# Values estimated by a neural network for known or invented materials

orthorhombic Bi1 C4 Sb3 V4 Y4 in Pmn2_1 by ML-PBEsol => estimated VBM–CBM gap 0.00 eV
trigonal Ag2 Br28 Hf1 K14 O17 Os7 in P3 by ML-r²SCAN => hole mass 13.5 m₀
tetragonal In2 K1 O6 Ta1 in I4_1/a by ML-HSE06 => static εr 13.6
amorphous SiO2/HfO2 gate stack with 75% Ta–25% Sm oxide dipole layer by ML-r²SCAN (remark: a learned potential made the glass; this method failed a lab check; the HfO2 is largely crystalline) => gate threshold voltage shift -0.194 V
HfNb3C2As2 in P3m1 by ML-r²SCAN => estimated VBM–CBM gap 0.00 eV
single-layer GaS in contact with TaC(100) by ML-r2SCAN+rVV10 with HSE06 band edges (remark: this method failed a lab check) => Schottky barrier Φn 0.30 eV
PdCoF4 in Cmmm, (100) surface, from the bulk band edges by ML-r2SCAN+U => ionization potential 6.95 eV
hexagonal C15 Os5 Tb12 in P-62m by ML-r²SCAN => plasma frequency 1.61 eV